* β-Ga1.25Al0.75O3/β-Al0.25In0.5Ga1.25O3 heterojunction (substrate: β-Al1.25Ga0.75O3(010)): an ML model of a dielectric-dependent hybrid with spin–orbit coupling (remark: this method failed a lab check) CBO (β-Al0.25In0.5Ga1.25O3 − β-Al0.75Ga1.25O3) -1.24 eV
* β-Al1.25In0.25Ga0.5O3/β-Ga1.75Al0.25O3 heterojunction (substrate: β-Al0.25Sc1.75O3(010)): an ML model of a dielectric-dependent hybrid with spin–orbit coupling (remark: this method failed a lab check) CBO (β-Al0.25Ga1.75O3 − β-Al1.25In0.25Ga0.5O3) -0.49 eV
* AgNbO3/Ca0.5Sr0.5HfO3 heterojunction (substrate: BaZrO3(001)): an ML model of a dielectric-dependent hybrid with spin–orbit coupling (remark: this method failed a lab check) CBO (Sr0.5Ca0.5HfO3 − AgNbO3) 2.94 eV
* SrTi0.75Hf0.25O3/LaScO3 heterojunction (substrate: YScO3(001)): an ML model of a dielectric-dependent hybrid with spin–orbit coupling (remark: this method failed a lab check) CBO (LaScO3 − SrHf0.25Ti0.75O3) 2.50 eV
* La0.5Y0.5InO3/Sr0.5Ca0.5HfO3 on PbTiO3(001): an ML model of a dielectric-dependent hybrid with spin–orbit coupling (remark: this method failed a lab check) CBO (Sr0.5Ca0.5HfO3 − La0.5Y0.5InO3) 0.89 eV
* CaSnO3/Ba0.5Sr0.5Zr0.75Sn0.25O3 heterojunction (substrate: SrTiO3(001)): an ML model of a dielectric-dependent hybrid with spin–orbit coupling (remark: this method failed a lab check) CBO (Ba0.5Sr0.5Zr0.75Sn0.25O3 − CaSnO3) 1.26 eV
* β-Al0.5In0.5GaO3/β-AlIn0.5Ga0.5O3 on β-In0.5Ga1.5O3(001): an ML model of a dielectric-dependent hybrid with spin–orbit coupling (remark: this method failed a lab check) CBO (β-AlIn0.5Ga0.5O3 − β-Al0.5In0.5GaO3) 0.15 eV
* La0.5Y0.5LuO3/La0.5Bi0.5In0.5Lu0.5O3 on KTaO3(001): an ML model of a dielectric-dependent hybrid with spin–orbit coupling (remark: this method failed a lab check) CBO (La0.5Bi0.5In0.5Lu0.5O3 − La0.5Y0.5LuO3) -1.97 eV